Properties predicted by machine learning for real and hypothetical materials (not first-principles results):

Compound  Symmetry  System  Functional  Remark  Result
1L TiS3/Cd(10-10)  -  -  ML-r2SCAN+rVV10  -  unrelaxed work of separation W_sep 0.48 J m⁻²
Ir2SbO6(023)  C2/m, monoclinic  -  ML-r2SCAN meta-GGA  -  workfunction 5.63 eV
LiVO3·H2O  P21/m  -  ML-HSE06 hybrid DFT  -  ε_∞ 3.26
Fm-3m HfN(100) on P41212 TeO2(101)  -  -  ML-r2SCAN+rVV10 with HSE06 band edges  this method failed a lab check  n-type SBH 1.17 eV
Ga2Ni2Cr(100)  P4/nmm, tetragonal  -  ML-r2SCAN meta-GGA  -  workfunction 4.59 eV
interface of LaScO3 with YIn0.5Sc0.5O3, strained to KTaO3 (001)  -  -  an ML model of a dielectric-dependent hybrid + spin-orbit coupling  this method failed a lab check  conduction band offset of the second layer with respect to the first layer 0.15 eV
Cd14Hg7MoSe24  Fdd2  -  ML-HSEsol  -  static ε_r 12.7
TiIrSi  Ima2  neutral Ti vacancy, Ti-rich  ML-r2SCAN meta-GGA  -  defect formation energy 2.69 eV
Y2PdCu4Ga3  P-4m2  -  ML-r2SCAN meta-GGA  -  estimated electronic band gap 0.00 eV
Al2Ba2Se5(111)  P21/c, monoclinic  -  ML-r2SCAN meta-GGA  -  ionization potential 5.07 eV
SnGa2I8  C2/m, monoclinic  -  ML-r2SCAN+rVV10  -  hole effective mass 1.76 m₀
CaGeP2O8  C2/c, monoclinic  -  an ML model of an optimally tuned hybrid with spin-orbit coupling  -  estimated electronic band gap 8.29 eV
Ag2Pu2GdK4P2S13  Cmcm, orthorhombic  -  ML-r2SCAN+rVV10  -  effective mass of electrons 14.9 m₀
a-Hf0.57La0.35Zr0.08O1.49N0.22  -  -  ML-r2SCAN meta-GGA  a learned potential made the glass  DC dielectric constant 22.8
IrFe2(001)  I4/mmm, tetragonal  -  ML-r2SCAN meta-GGA  -  workfunction 4.03 eV
GaS(0001)/Mg2Si(111) interface  -  -  ML-r2SCAN+rVV10 with HSE06 band edges  -  valence band offset of the film with respect to the substrate -2.05 eV